Rough figures, taken from calculations and perturbed at random.

The entry for platinum hopping between interstitial positions in gallium arsenide (GaAs) (charge state 0) records the approximate r2SCAN energy barrier for three-dimensional migration as about 1.18 eV.
Checked the approximate r2SCAN ΔE_seg (Si0.75Ge0.25 bulk → interface) for an interstitial chlorine impurity at the film-substrate interface of Si0.75Ge0.25 on Si(001) (0.84×10¹⁴ per cm²) (remark: the alloy is an ordered stand-in) and got 0.1 eV.
Property: ε(+1/+3) − Ev; system: S on O's site next to Zn on Ga's site in beta-Ga2O3 (C2/m); approximate HSE06 value: 2.11 eV.
Density functional theory with approximate r2SCAN+rVV10 with HSE06 band edges puts the barrier height for electrons going from Te to PdSe for tetragonal PdSe(100) deposited on trigonal Te(10-10) at 0.1 eV.
The approximate r2SCAN+rVV10 with HSE06 band edges value of the p-type Schottky barrier height for cubic RuAl(100) on top of tetragonal AgIn5Se8(001) (remark: this method failed a lab check: a barrier's change between two metals on one substrate) is about 1.04 eV.
